Estimated by a model fitted to DFT

{"formula": "HfO2", "sg": "Pca21", "case": "Ni on Hf's site next to W on Hf's site", "xc": "estimated hybrid DFT (HSE06)", "binding energy Eb ((Ni_Hf–W_Hf)′′′′′′′′ from Ni_Hf′′′ + W_Hf′′′′′, isolated defects minus complex) [eV]": -1.06}